Estimates, from a fitted model

For each compound: ML-estimated band gap [eV]; ML-estimated Young modulus [GPa]; ML-estimated enthalpy of formation ΔH_f [eV/atom]
RbNa₁.₄K₀.₆P: 1.16, 26.6, -0.42
Cs₂SnBr₀.₀₆Cl₅.₉₄ (Fm-3m): 4.59, 13.2, -1.80
TaLu₃O₇ (Fm-3m): 4.36, 220, -3.67
Ge₀.₂₈TePb₀.₇₂: 0.35, 53, -0.31
Ba2In0.5Al0.5IrO6: 0.62, 141, -2.33
Ca₀.₉₅Fe₀.₀₅O: 4.54, 180, -3.18
ZnLi₂S₂: 3.89, 78, -1.32
Rb2Co3Bi6S16Hg3: 1.11, 48.3, -0.48